Throughout this document, values are a machine-learned model's estimates of what the named functional would produce, not calculations or measurements. Some random noise has been added.

Evaluating the pair binding energy for the nearest-neighbour pair of substitutional Pt on the Zr site and Au at an interstitial site in monoclinic ZrO2 (remark: all defects neutral) with ML-predicted HSE06 gives 1.7 eV.
When Zn on the Si sublattice paired with Sc substituting for Si at nearest-neighbour distance in SiGe, ordered as zinc blende (the real alloy is random) is treated with ML-predicted HSE06, the pair binding energy (neutral charge states, negative if unbound) is 0.5 eV.
According to ML-predicted r2SCAN, the impurity-modified work of separation for Bi(0001) on rutile-type SiO2(110) with 1.29 ML of H between them (remark: not checked against measurements) equals 0.28 J/m2.
Checked the ML-predicted HSE06 pair binding energy (neutral charge states, negative if unbound) for Na occupying one Ti site immediately neighbouring a single H atom replacing O in rutile TiO2 and got 1.5 eV.
ML-predicted HSE06 association energy (energy released on pairing, with all species neutral) for a complex of one Ti atom in place of a host Ga atom and the Re_Ga substitutional defect at nearest-neighbour separation in GaN: 0.5 eV.
